Estimates, from a fitted model

# ML-estimated elastic constant C12 [GPa]; ML-estimated characteristic Debye temperature [K]; ML-estimated polycrystalline bulk modulus [GPa]; ML-estimated melting temperature [kelvins]; ML-estimated shear modulus μ [GPa]
GaVO4 is 93 514 110 1300 54
Mn4B is 97 543 180 1500 110
Si2MnGa is 85 515 130 1100 79
La2N4Te is 79 307 90 1600 43
Mo3Sb5.31Te1.69 is 72 288 110 1500 64
ZnSb2 is 29.6 233 45 810 24
Ta0.98W0.02 is 161 258 200 3200 70
Rb2Ho6Sn6MoO25 is 99 437 150 1900 71
HfO0.24N0.56 is 131 380 250 2800 130
CeO is 44.4 386 130 2900 73
KCl0.63Br0.37 is 7.4 204 18 980 9
ZrFe0.24Ir1.76 is 171 298 250 2300 110
P4/m Ho7InNi4Ge12 is 66 306 100 1500 49
Zr4Si2.85Ge0.15 is 66 439 130 2500 90
Nb0.95Se0.05 is 132 271 180 2300 38
Cs3Hg2I7 is 7.3 84.5 10 620 4.7
Cu0.9977Te0.0023 is 123 341 140 1400 48
Fe2.925Ca0.081Mg0.069Al1.71Ga0.19Si3O12 is 112 704 180 1700 90
Ag0.68Sb0.32 is 59 187 73 880 21
KCsI2 is 5.2 113 11 860 5.6
Au0.8544Li0.0356B2 is 133 405 190 1600 80
Cd2Si is 41.6 273 63 850 33
SeF6 is 3.35 152 6.9 150 4.3
FeCd2 (Fm-3m, cubic) is 52 223 74 940 29
Gd0.02Bi1.98Te3 is 21.2 160 34 880 18
CrAl2 is 52 521 110 1500 64
Zr0.9Y0.1O1.909 is 141 551 180 2400 80
Al3B is 62 546 100 1100 51
Pm4TaAgO9 is 96 377 140 2100 66
GaPd3 is 145 304 170 1500 56